Machine-learning estimates, not calculations

- monoclinic hafnium oxide [P2$_{1}$/c, #14], bromine atom occupying an oxygen lattice site neighboring fluorine in an interstitial position: ML-predicted HSE06 hybrid DFT pair binding energy for Fermi level at the host's own trapped hole's level (energy released on pairing) 0.5 eV
- sapphire (alumina), copper in an interstitial position neighboring copper in an interstitial position: ML-estimated HSE06 hybrid DFT pair binding energy for Cu$_{i}^{2+}$ + Cu$_{i}^{3+}$ → (Cu$_{i}$–Cu$_{i}$)$^{5+}$ (energy released on pairing) -1.57 eV
- gallium nitride (GaN), scandium atom occupying a gallium lattice site neighboring copper in an interstitial position: estimated HSE06 hybrid DFT pair binding energy for Sc$_{Ga}^{0}$ + Cu$_{i}^{2+}$ → (Sc$_{Ga}$–Cu$_{i}$)$^{2+}$ (energy released on pairing) 0.28 eV
- 4H-SiC [P63mc], Cr on C's site next to P on C's site: ML-HSE06 hybrid DFT pair binding energy for neutral defects (energy released on pairing) 0.66 eV